Formula, Functional, Remark, n-type Schottky barrier [eV]
titanium(10-10)/single-layer tungsten diselenide contact, ML-r2SCAN+rVV10 with HSE06 band edges, this method failed a lab check, 0.81
Cu3Au(111)/single-layer tungsten diselenide contact, ML-r2SCAN+rVV10 with HSE06 band edges, this method failed a lab check, 0.73
chromium(100)/single-layer platinum ditelluride contact, ML-r2SCAN+rVV10 with HSE06 band edges, this method failed a lab check, 1.18
ruthenium(11-20)/single-layer molybdenum disulfide contact, ML-r2SCAN+rVV10 with HSE06 band edges, this method failed a lab check, 0.95
AuIn2(111)/single-layer molybdenum diselenide contact, ML-r2SCAN+rVV10 with HSE06 band edges, this method failed a lab check, 0.61
monolayer WS2 on Ni(100), ML-r2SCAN+rVV10 with HSE06 band edges, this method failed a lab check, 0.86
tantalum(110)/single-layer bismuth oxyiodide contact, ML-r2SCAN+rVV10 with HSE06 band edges, this method failed a lab check, -0.63
niobium carbide (100)/single-layer tin monoxide contact, ML-r2SCAN+rVV10 with HSE06 band edges, this method failed a lab check, 1.34